Source of all values: a machine-learned model estimating the named method's output, not calculations or measurements. Some random noise has been added.

In the surrogate HSE06 description of an interstitial vanadium atom held at a monovacancy with one N substituted in its first shell in silicon, the sequential binding energy (energy with which the preformed neutral cluster holds one further neutral interstitial) is about 3.08 eV.
In this work, the trapping energy (energy released when the neutral cluster binds one more neutral interstitial) for the complex formed when a single vanadium interstitial joins a vacancy decorated with four S on adjacent substitutional sites in silicon at the surrogate HSE06 level is 0.40 eV.
For Y on the Ge sublattice in the first coordination shell of a single Mn atom replacing Ge in germanium, the complex binding energy (sum of the two neutral formation energies minus that of the neutral pair) expected from surrogate HSE06 is 1.4 eV.
According to surrogate HSE06, the neutral-state binding energy for one Cr atom in an interstitial position and Ta occupying one Si site side by side in silicon equals 2.04 eV.
At the surrogate HSE06 level, the interstitial trapping energy for the dopant-decorated vacancy CV in Si with Ag at an interstitial site attached (remark: all defects neutral) is 4.5 eV.
Turning to a substitutional In atom adjacent to the Ta interstitial in Ge, the surrogate HSE06 neutral complex binding energy amounts to about 1.4 eV.
For a system consisting of the Sb-on-Si substitution paired with substitutional Pt on the Ge site at nearest-neighbour distance in SiGe, ordered as zinc blende (the real alloy is random), the surrogate HSE06 pair binding energy (neutral charge states, negative if unbound) is 1.2 eV.
Next is an extra Ta atom between lattice sites added to a vacancy with one B on neighbouring lattice sites in Ge (Fd-3m), where surrogate HSE06 puts the trap binding energy (last interstitial only, all species neutral, positive if trapped) at 4.4 eV.
According to surrogate HSE06, the neutral binding energy (referenced to the two isolated neutral defects, positive if pairing is favoured) for F substituting for Ge immediately neighbouring the Mn interstitial in SiGe equals 2.54 eV.
What does surrogate HSE06 give for the binding energy (energy released when two neutral defects form a neutral pair) of Cl substituting for Ge directly beside one Ni atom in place of a host Ge atom in Ge? 1.05 eV.
We report the surrogate HSE06 defect-defect binding energy for the defect formed when a vacancy left by a missing Si atom captures the Li_i defect in SiGe, ordered as zinc blende (the real alloy is random) (remark: all defects neutral) as 1.9 eV.
